Surrogate-model predictions

P6/mmm YB2 (11-20) deposited on Pm-3m Ba3SnO (110) by ML-r²SCAN+rVV10 → work of separation 1.22 J/m²
Fm-3m Au (100) deposited on P63/mmc LaSeF (10-14) by ML-r²SCAN+rVV10 (remark: this method failed a lab check: work of separation) → work of separation 1.05 J/m²